Estimated by a model fitted to DFT

zinc-blende GaAs, Be_Ga-Hf_Ga pair by surrogate HSE06 -> charge-neutral pair binding energy 1.67 eV
monoclinic HfO2, phosphorus atom occupying an oxygen site next to tungsten replacing a hafnium atom by ML-estimated HSE06 -> energy released by the reaction P_O(+3) + W_Hf(+2) → P_O–W_Hf(+5) -0.59 eV
wurtzite AlN (P63mc), Fe on Al's site next to Y on Al's site by surrogate HSE06 -> neutral binding energy 0.09 eV
hexagonal La2O3 (P-3m1), substitutional Al on the La site in the first coordination shell of the K-on-La substitution by ML-predicted HSE06 -> defect-pair binding energy for Al_La(0) + K_La(0) → Al_La–K_La(0) 0.89 eV
4H-SiC, nearest-neighbor pair of oxygen substituting for silicon and lithium on the carbon site by surrogate HSE06 -> fixed-charge binding energy (q = -3) 3.01 eV
bromellite (BeO), pair made of a Be vacancy defect and vanadium at an interstitial site by ML-estimated hybrid DFT (HSE06) -> binding energy E_b (positive means attraction) for Fermi level at the conduction band minimum -1.12 eV
periclase (MgO), complex of Be at a Mg site and Ga in place of one Mg atom by ML-predicted HSE06 -> equilibrium binding energy at the conduction band's bottom 0.63 eV
α-Al2O3, complex of Li on the Al site and Nb replacing an Al atom by ML-HSE06 -> charge-neutral pair binding energy 8.33 eV
diamond, Sc_C substitution next to an extra, interstitial C atom by ML-predicted HSE06 -> energy released by the reaction Sc_C(-1) + C_i(0) → Sc_C–C_i(-1) 2.53 eV
β-Ga2O3 (C2/m), Ag on Ga's site next to N on O's site by ML-predicted HSE06 -> binding energy of the +3 complex 2.86 eV
Hf0.5Zr0.5O2 in hafnia's polar orthorhombic form, with Hf and Zr in alternate (001) planes, N on O's site next to Zn on Zr's site by ML-estimated HSE06 -> fixed-charge binding energy for N_O(+3) + Zn_Zr(-1) → N_O–Zn_Zr(+2) 3.07 eV
bixbyite In2O3, Mo replacing an In atom next to Sr substituting for In by ML-estimated HSE06 -> binding energy for E_F pinned at the host's own trapped hole's level 0.59 eV
tetragonal SrTiO3, nearest-neighbor pair of S in place of one O atom and P at a Ti site by ML-predicted HSE06 -> binding energy (positive if they attract) (between neutral defects) 0.47 eV
bulk 2H-MoS2, interstitial K next to interstitial Ni by ML-predicted HSE06 -> charge-conserving binding energy for K_i(+1) + Ni_i(+1) → K_i–Ni_i(+2) -0.44 eV
rhombohedral LaAlO3, sulfur replacing an oxygen atom next to a tantalum atom occupying an aluminum site by ML-estimated HSE06 -> charge-conserving binding energy for S_O(+4) + Ta_Al(+2) → S_O–Ta_Al(+6) -1.11 eV
α-quartz SiO2, vacancy left by a missing O atom paired with the Be interstitial at nearest-neighbour distance by estimated HSE06 -> binding energy evaluated at mid-gap 0.4 eV